Estimates for ideal, clean interfaces

crystal, theory, remark, W_sep [J/m^2]
antifluorite-type Na₂O (111) covered by Ti (0001), ML-r2SCAN+rVV10, this method failed a lab check: a work of adhesion's change between two substrates, 1